Properties predicted by machine learning for known or invented materials:

ML-r2SCAN with hybrid band edges predicts that amorphous AlTaO4 on Si (remark: a learned potential made the glass; this method failed a lab check) has a conduction-edge offset (AlTaO4 relative to Si) of 0.90 eV.
ML-r2SCAN+U predicts that the (010) NiSnO3 surface (space group C2/c) (from the bulk band edges) has an ionisation energy of 6.57 eV.
ML-r2SCAN+rVV10 gives Na4PbSi2As6 (space group C2) a ΔEf of -0.37 eV per atom.
ML-r²SCAN predicts that Hf7Ti4S10 (space group P63/mmc) has an ωp of 2.09 eV.
ML-r²SCAN gives the (0001) Tl2Se surface (space group P6_3/mmc) an ionisation energy of 3.88 eV.
ML-r²SCAN gives the (001) CaLaTi4Al10 surface (space group P1) a surface energy per unit area of 1.28 J/m^2.
ML-RPBE predicts that the (0001) Na2CdSn surface (space group P6_3/mmc) has a N adsorption energy (RPBE) of 1.84 eV.
ML-HSE06 gives Nd incorporated on the Zr sublattice in ZnZrN2 (space group P3m1) (remark: further charges may be stable; 4f levels left out) an E(0/−) - E_VBM of 0.05 eV.
ML-r2SCAN+rVV10 predicts that the (101) SnTe4 surface (space group I4_1/a) has a workfunction of 4.78 eV.
ML-r²SCAN predicts that Y2Fe2PC2 (space group R-3m) has an ωp of 2.22 eV.
ML-r2SCAN with HSE06 band edges predicts that Bi incorporated on the Sn sublattice in Ta2RuPtSn2 (space group I-42d) (remark: further charges may be stable) has an E(0/−) - E_VBM of 1.44 eV.
ML-r2SCAN+D4 predicts that the (001) PuTe3 surface (space group P2_1/m) has a surface energy per unit area of 0.15 J/m^2.
ML-HSE06 predicts that Fr2NaGdH2F4 (space group P1) has an estimated VBM–CBM gap of 5.20 eV.
ML-r²SCAN gives paired Fe-on-Au and Au-on-Fe antisites in FeRhAu (space group Cmcm) (charge: 0) an energy required to interchange two atoms on nearby lattice sites of 0.37 eV.
ML-r2SCAN+rVV10 with HSE06 band edges predicts that niobium(110) bonded to lanthanum indate (001) (orthorhombic perovskite structure) has a barrier height ΦBn of 0.71 eV.
ML-r2SCAN+rVV10 predicts that the (0001) surface of K3TaTeSe3 (space group R3m) (from the bulk band edges) has an ionisation energy of 4.56 eV.